A fitted model's guesses for possibly hypothetical materials:

1. AlAs<sub>0.125</sub>Sb<sub>0.875</sub>/In<sub>0.125</sub>Al<sub>0.4375</sub>Ga<sub>0.4375</sub>Sb heterostructure, coherently strained to (001)-oriented GaAs: ML-HSE06 + spin-orbit coupling (remark: this method failed a lab check) conduction-band offset (In<sub>0.125</sub>Al<sub>0.4375</sub>Ga<sub>0.4375</sub>Sb minus AlAs<sub>0.125</sub>Sb<sub>0.875</sub>) 0.09 eV
2. In<sub>0.3125</sub>Al<sub>0.6875</sub>As<sub>0.625</sub>P<sub>0.375</sub>/In<sub>0.25</sub>Ga<sub>0.75</sub>As heterostructure, coherently strained to (110)-oriented GaAs: ML-HSE06 + spin-orbit coupling (remark: this method failed a lab check) conduction-band offset (In<sub>0.25</sub>Ga<sub>0.75</sub>As minus In<sub>0.3125</sub>Al<sub>0.6875</sub>As<sub>0.625</sub>P<sub>0.375</sub>) -0.29 eV
3. AlAs<sub>0.75</sub>Sb<sub>0.25</sub>/Al<sub>0.8125</sub>Ga<sub>0.1875</sub>As heterostructure, coherently strained to (110)-oriented GaAs: ML-HSE06 + spin-orbit coupling (remark: this method failed a lab check) conduction-band offset (Al<sub>0.8125</sub>Ga<sub>0.1875</sub>As minus AlAs<sub>0.75</sub>Sb<sub>0.25</sub>) 0.24 eV
4. GaAs/Al<sub>0.3125</sub>Ga<sub>0.6875</sub>As<sub>0.75</sub>P<sub>0.25</sub> heterostructure, coherently strained to (001)-oriented AlP: ML-HSE06 + spin-orbit coupling (remark: this method failed a lab check) conduction-band offset (Al<sub>0.3125</sub>Ga<sub>0.6875</sub>As<sub>0.75</sub>P<sub>0.25</sub> minus GaAs) -0.04 eV
5. ZnO/In<sub>0.125</sub>Ga<sub>0.875</sub>N heterostructure, coherently strained to (0001)-oriented In<sub>0.25</sub>Ga<sub>0.75</sub>N: ML-HSE06 + spin-orbit coupling (remark: this method failed a lab check) conduction-band offset (In<sub>0.125</sub>Ga<sub>0.875</sub>N minus ZnO) -0.01 eV
6. CdTe/Hg<sub>0.375</sub>Cd<sub>0.625</sub>S<sub>0.25</sub>Te<sub>0.75</sub> heterostructure, coherently strained to (001)-oriented CdTe: ML-HSE06 + spin-orbit coupling (remark: this method failed a lab check) conduction-band offset (Hg<sub>0.375</sub>Cd<sub>0.625</sub>S<sub>0.25</sub>Te<sub>0.75</sub> minus CdTe) -0.68 eV
7. In0.125Al0.875As/Zn0.9375Cd0.0625Se on GaAs(110): ML-HSE06 + spin-orbit coupling (remark: this method failed a lab check) conduction-band offset (Zn<sub>0.9375</sub>Cd<sub>0.0625</sub>Se minus In<sub>0.125</sub>Al<sub>0.875</sub>As) -0.20 eV
8. Al0.4375Ga0.5625As0.625P0.375/In0.3125Al0.5625Ga0.125P on InP(001): ML-HSE06 + spin-orbit coupling (remark: this method failed a lab check) conduction-band offset (In<sub>0.3125</sub>Al<sub>0.5625</sub>Ga<sub>0.125</sub>P minus Al<sub>0.4375</sub>Ga<sub>0.5625</sub>As<sub>0.625</sub>P<sub>0.375</sub>) -0.05 eV
9. In0.5Al0.1875Ga0.3125P/GaAs0.875P0.125 on GaAs0.8125P0.1875(001): ML-HSE06 + spin-orbit coupling (remark: this method failed a lab check) conduction-band offset (GaAs<sub>0.875</sub>P<sub>0.125</sub> minus In<sub>0.5</sub>Al<sub>0.1875</sub>Ga<sub>0.3125</sub>P) -0.17 eV
10. Zn0.5Cd0.5Se0.9375Te0.0625/In0.375Ga0.625P on GaSb(001): ML-HSE06 + spin-orbit coupling (remark: this method failed a lab check) conduction-band offset (In<sub>0.375</sub>Ga<sub>0.625</sub>P minus Zn<sub>0.5</sub>Cd<sub>0.5</sub>Se<sub>0.9375</sub>Te<sub>0.0625</sub>) 0.04 eV
11. Al0.9375Ga0.0625As/AlAs0.125P0.875 on GaP(001): ML-HSE06 + spin-orbit coupling (remark: this method failed a lab check) conduction-band offset (AlAs<sub>0.125</sub>P<sub>0.875</sub> minus Al<sub>0.9375</sub>Ga<sub>0.0625</sub>As) -0.15 eV
12. In<sub>0.25</sub>Ga<sub>0.75</sub>As/In<sub>0.4375</sub>Al<sub>0.5625</sub>As heterostructure, coherently strained to (001)-oriented InP: ML-HSE06 + spin-orbit coupling (remark: this method failed a lab check) conduction-band offset (In<sub>0.4375</sub>Al<sub>0.5625</sub>As minus In<sub>0.25</sub>Ga<sub>0.75</sub>As) 0.54 eV